1. Li2NpSnSe4 (space group P63/mmc), Se on Sn's site, in the growth that favours it most: ML-r²SCAN+rVV10 with HSE06 band edges (remark: further charges may be stable) ΔH<sub>f</sub> (E<sub>F</sub> = E<sub>VBM</sub> + E<sub>g</sub>/2) 1.3 eV
2. Pb<sub>3</sub>TiO<sub>5</sub> (space group P2<sub>1</sub>), interstitial beryllium atom: an ML model of the study of a defect (r²SCAN, against HSE06's band edges) (remark: further charges may be stable) defect formation energy at mid-gap under the most favorable growth conditions 1.4 eV